Surrogate-model predictions for known or invented materials

ML-r²SCAN and r²SCAN+rVV10 predicts that AlIn3Sb4 in P-43m has an electronic permittivity of 13.2.
ML-DFT (r2SCAN) gives a neutral Ir monovacancy in Ir2CsB2 in P4/mmm (Ir-rich regime) a defect formation energy of 2.75 eV.
an ML model of a learned potential gives amorphous Ta52As48 oxide a density of 5.20 g/cm³.
ML-r²SCAN+rVV10 with HSE06 band edges predicts that a tin(IV) fluoride (001)/strontium orthotitanate (001) junction has a valence offset (film less substrate) of -4.87 eV.
ML-r²SCAN+rVV10 gives amorphous Al38B37Cu25 oxide (remark: a learned potential made the glass) a formation energy of -2.53 eV/atom.
ML-r²SCAN+rVV10 gives BeGa2S4 in I-42m (at 300 K) an isotopically pure lattice thermal conductivity of 23.8 W/(m K).
ML-r²SCAN with HSE06 band edges gives a Zn atom occupying a Sn lattice site in perovskite calcium stannate (growth conditions most conducive to defect formation) (remark: further charges may be stable) a formation energy with Fermi level in mid gap of 2.12 eV.
ML-DFT (r2SCAN) gives a (301)-oriented surface of Ru3Hf2Ge3 in Pnma a surface energy of 1.85 J/m2.